Estimates, from a fitted model

For each compound: ML-estimated stiffness coefficient C44 [GPa]; ML-estimated enthalpy of formation [eV/atom]; ML-estimated Debye characteristic temperature [kelvin]; ML-estimated hardness H [GPa]; ML-estimated highest phonon frequency [cm⁻¹]
Ca3 Mg1 Nb2 O9 is 80 -3.23 559 9 819
Cl3 I3 Rb2 Sn1 is 7.2 -1.34 120 0.65 263
Pd0.58W0.42 is 120 -0.05 354 4.6 239
Na1 Se3 Ta1 is 13 -0.97 174 1.4 255
Ag1 Cl2 K1 is 6.5 -1.44 189 0.15 165
Zr0.2Ti0.8 is 39 -0.04 321 2.7 230
Al1 F7 Mn1 is 54 -3.11 478 5.1 693
H1.2Mg0.8 is 30 -0.16 656 2.8 1252
Ag2W3Se7 is 22 -0.43 189 2.5 275
Si12 Zr1 is 68 -0.11 544 9 476
tetragonal As2 Mg1 Nd2 (P4/mbm) is 42 -1.27 282 4.6 263
Au1 Hf1 is 90 -0.59 251 3.1 147
tetragonal Fe0.81Mn0.19Pt (P4/mmm) is 110 -0.29 308 3.7 252
Mn3 Se1 Te2 is 17 -0.63 188 1.4 215
Ho1.88Er0.12Ti2O7 is 100 -3.65 521 12 788
CdTi0.01C0.99N2 is 15 0.05 309 3.4 2103